Estimates, from a fitted model

Columns: ML-estimated formation energy [eV/atom]; ML-estimated thermal conductivity [W m⁻¹ K⁻¹]
Mg3Sr | -0.06, 25.7
Zn3PdSb | -0.33, 20.6
Ni7Ge3 | -0.29, 15.9
Ni2MnSi | -0.44, 27.5
TmNb3 | -0.03, 16.2
SrZrTeO6 | -2.63, 4.61
Sm0.92Nd0.08CoO2.982 (Pnma) | -2.61, 3.66
Ba3Se4O11 | -1.98, 1.90
VN2 | -0.56, 33.6
GaF2 | -2.61, 3.68
CoI3 | -0.26, 1.08
Ca4Fe2Pt3N6 | -0.68, 4.95
TmTe2 | -1.24, 19.8
MnIn | -0.02, 20.1
Pt12Fe | -0.04, 33.3
PSe2 (Pna21) | -0.16, 2.52
Cs2SeO3 | -1.67, 0.81
Nb6Co7 | -0.18, 9.6
NbN0.392P0.588 | -1.05, 21.4
Cs2Mo2O5 | -2.05, 2.79
Al2CuRh (Cmcm) | -0.68, 14.0
F6FeNa2 (Fm-3m) | -2.64, 2.11
Te4Rh3 | -0.42, 12.5
Ru2I5 | -0.23, 1.29